Machine-learning estimates, not calculations

Crystal & Method & Remark & W$_{sep}$ [J/m²] \\
\hline
R-3m Tl2O(0001) on P-3m1 SrMg2Sb2(0001) & surrogate r2SCAN+rVV10 & - & 0.44 \\
Fm-3m CoSi2(111) on P63/mmc Os(10-10) & surrogate r2SCAN+rVV10 & - & 4.37 \\
Pnnm CrB4(101) on Fm-3m LuS(100) & surrogate r2SCAN+rVV10 & - & 2.63 \\
orthorhombic MoGe$_{2}$ (101) on a cubic SrF$_{2}$ (111) substrate & surrogate r2SCAN+rVV10 & this method failed a lab check: work of separation & 0.64 \\
Pm-3m ZrRu(100) on Pm-3n Mo3Ge(110) & surrogate r2SCAN+rVV10 & - & 5.27 \\
hexagonal NbN (10$\bar{1}$0) on a cubic SrSe (100) substrate & surrogate r2SCAN+rVV10 & this method failed a lab check: work of separation & 0.69 \\
I4/mcm Zr2Ni(101) on P4/nbm BaAl2Te4(100) & surrogate r2SCAN+rVV10 & this method failed a lab check: work of separation & 1.9 \\
cubic PtAl (111) on a cubic Ta (110) substrate & surrogate r2SCAN+rVV10 & - & 4.35 \\
cubic TbAs (100) on a hexagonal LaZn$_{5}$ (10$\bar{1}$0) substrate & surrogate r2SCAN+rVV10 & - & 1.76 \\
I4/mcm Zr2Si(001) on Cmcm CrB(010) & surrogate r2SCAN+rVV10 & - & 5.53 \\
Pb (001) on top of TiC (001) & surrogate r2SCAN+rVV10 & this method has passed no lab check, and failed one on pairs that react & 1.03 \\
cubic LaMg$_{3}$ (110) on a rhombohedral PdCoO$_{2}$ (0001) substrate & surrogate r2SCAN+rVV10 & - & 4.91 \\